Surrogate-model predictions

Compound & Space group & Case & Functional & Remark & Result \\
\hline
rutile stannic oxide & - & cobalt–gallium complex (Co_i–Ga_Sn) & ML-HSE06 & shallow levels aren't counted & (+2/+1) thermodynamic transition level above the valence band edge 0.96 eV \\
CuAu-I ordered In0.5Ga0.5As & - & potassium–aluminum complex (K_Ga–Al_Ga), long-range-ordered alloy & surrogate HSE06 & shallow levels aren't counted & (−1/−2) thermodynamic transition level above the valence band edge 0.41 eV \\
β-silicon nitride & - & silicon–sodium complex (Si_N–Na_Si) & ML-HSE06 & shallow levels aren't counted & (−2/−4) thermodynamic transition level above the valence band edge 4.98 eV \\
sinoite (disilicon dinitride oxide) & - & oxygen–gallium complex (O_N–Ga_O) & ML-HSE06 & shallow levels aren't counted & (+3/+2) thermodynamic transition level above the valence band edge 0.33 eV \\
alpha-gallium(III) nitride & - & tantalum–manganese complex (Ta_Ga–Mn_Ga) & ML-HSE06 & shallow levels aren't counted & (+1/0) thermodynamic transition level above the valence band edge 2.84 eV \\
ordered Hf0.5Zr0.5O2 & Pc & copper–arsenic complex (Cu_i–As_O), long-range-ordered alloy & ML-predicted HSE06 & shallow levels aren't counted & (+3/+2) thermodynamic transition level above the valence band edge 2.11 eV \\
ceria (CeO2) & Fm-3m & interstitial Cr next to interstitial H & ML-HSE06 & shallow levels aren't counted & (+1/0) thermodynamic transition level above the valence band edge 3.33 eV \\
wurtzite aluminum nitride & P63mc & iron–scandium complex (Fe_i–Sc_Al) & ML-predicted HSE06 & shallow levels aren't counted & (+3/+2) thermodynamic transition level above the valence band edge 0.23 eV \\
zinc-blende gallium antimonide & F-43m & hafnium–hafnium complex (Hf_Ga–Hf_Ga) & ML-HSE06 & shallow levels aren't counted & (+2/0) thermodynamic transition level above the valence band edge 0.7 eV \\
4H-silicon carbide & P63mc & chromium–arsenic complex (Cr_i–As_Si) & estimated HSE06 & shallow levels aren't counted & (+1/0) thermodynamic transition level above the valence band edge 2.47 eV \\
diamond cubic silicon & Fd-3m & hydrogen–chlorine complex (H_i–Cl_Si) & ML-HSE06 & shallow levels aren't counted & (+1/0) thermodynamic transition level above the valence band edge 0.8 eV \\
C & Fd-3m & Si on C's site next to Zn on C's site & estimated HSE06 & shallow levels aren't counted & (0/−1) thermodynamic transition level above the valence band edge 3.78 eV \\
corundum (aluminum oxide) & - & copper–titanium complex (Cu_i–Ti_Al) & ML-HSE06 & shallow levels aren't counted & (0/−2) thermodynamic transition level above the valence band edge 7.6 eV \\
α-stannous oxide & - & sodium–carbon complex (Na_Sn–C_O) & ML-HSE06 & shallow levels aren't counted & (+4/+3) thermodynamic transition level above the valence band edge 0.35 eV \\
wurtzite zinc(II) oxide & P63mc & manganese–fluorine complex (Mn_i–F_O) & ML-estimated HSE06 & shallow levels aren't counted & (+3/+2) thermodynamic transition level above the valence band edge 1.06 eV \\
zinc-blende aluminum arsenide & F-43m & vacancy–copper complex (V_As–Cu_Al) & ML-estimated HSE06 & shallow levels aren't counted & (−1/−2) thermodynamic transition level above the valence band edge 1.96 eV \\
cubic yttria & - & selenium–germanium complex (Se_O–Ge_Y) & ML-estimated HSE06 & shallow levels aren't counted & (+3/+1) thermodynamic transition level above the valence band edge 1.15 eV \\
h-boron nitride & - & silicon–bromine complex (Si_B–Br_N) & ML-estimated HSE06 & shallow levels aren't counted & (0/−1) thermodynamic transition level above the valence band edge 4.59 eV \\
MgO & Fm-3m & I on O's site next to Sc on Mg's site & estimated HSE06 & shallow levels aren't counted & (+1/0) thermodynamic transition level above the valence band edge 5.53 eV \\
3C-gallium(III) phosphide & - & silicon–selenium complex (Si_Ga–Se_P) & ML-predicted HSE06 & shallow levels aren't counted & (+2/0) thermodynamic transition level above the valence band edge 2.01 eV \\
quartz (silicon dioxide) & P3221 & vacancy–calcium complex (V_O–Ca_Si) & ML-predicted HSE06 & shallow levels aren't counted & (−1/−2) thermodynamic transition level above the valence band edge 5.29 eV \\
rhombohedral LaAlO3 & R-3c & Sn on Al's site next to a vacancy of O & estimated HSE06 & shallow levels aren't counted & (+3/+1) thermodynamic transition level above the valence band edge 2.84 eV \\
cubic indium(III) oxide & - & tungsten–molybdenum complex (W_In–Mo_In) & estimated HSE06 & shallow levels aren't counted & (+5/+4) thermodynamic transition level above the valence band edge 1.34 eV \\
rutile titania & - & yttrium–hafnium complex (Y_Ti–Hf_Ti) & estimated HSE06 & shallow levels aren't counted & (0/−1) thermodynamic transition level above the valence band edge 0.39 eV \\
ZrSiO4 (zirconium orthosilicate) & I41/amd & carbon–yttrium complex (C_i–Y_Si) & surrogate HSE06 & shallow levels aren't counted & (0/−1) thermodynamic transition level above the valence band edge 3.88 eV \\
monoclinic HfO2 & P21/c & O on Hf's site next to Si on Hf's site & ML-HSE06 & shallow levels aren't counted & (−2/−3) thermodynamic transition level above the valence band edge 4.35 eV \\
hafnon (hafnium orthosilicate) & - & cobalt–carbon complex (Co_i–C_i) & estimated HSE06 & shallow levels aren't counted & (−2/−3) thermodynamic transition level above the valence band edge 6.71 eV \\
hexagonal lanthana & P-3m1 & germanium–boron complex (Ge_La–B_La) & ML-estimated HSE06 & shallow levels aren't counted & (+2/+1) thermodynamic transition level above the valence band edge 0.78 eV \\
α-quartz germania & P3121 & arsenic–aluminum complex (As_O–Al_Ge) & ML-estimated HSE06 & shallow levels aren't counted & (−1/−2) thermodynamic transition level above the valence band edge 4.54 eV \\
monoclinic zirconium dioxide & - & tantalum–lithium complex (Ta_Zr–Li_Zr) & ML-predicted HSE06 & shallow levels aren't counted & (+1/0) thermodynamic transition level above the valence band edge 0.93 eV \\
2H-WS2 & P63/mmc & Ca on W's site next to Ta on W's site & surrogate HSE06 & shallow levels aren't counted & (−1/−2) thermodynamic transition level above the valence band edge 0.83 eV \\